Learned estimates of DFT results for materials that may not exist (not first-principles results):

We ran ML-DFT (r2SCAN) on monoclinic NiMnTi₄As₂ (space group Pm) and found that its Drude plasma frequency is 2.14 eV.
When rhombohedral Pd₄LaSr₂Ge₃ (space group R3m) is calculated with ML-DFT (r2SCAN), the Drude plasma frequency is 3.74 eV.
When SrSnBi (space group Cmcm) is calculated with ML-r²SCAN+rVV10, the Drude plasma frequency is 4.85 eV.
When monoclinic Zn₂Ag₄Y₃ (space group P2₁/c) is calculated with ML-DFT (r2SCAN), the Drude plasma frequency is 3.25 eV.
When tetragonal PdRh₃Zr₈ (space group P4/mmm) is calculated with ML-DFT (r2SCAN), the Drude plasma frequency is 3.91 eV.
We ran ML-DFT (r2SCAN) on Y2Pd3Fe4 (space group C2/m) and found that its Drude plasma frequency is 3.19 eV.
We ran ML-DFT (r2SCAN) on monoclinic SbV₄S₈ (space group C2/m) and found that its Drude plasma frequency is 1.02 eV.
We ran ML-DFT (r2SCAN) on tetragonal Ir₂Cr₂Yb (space group I4/mmm) and found that its Drude plasma frequency is 2.79 eV.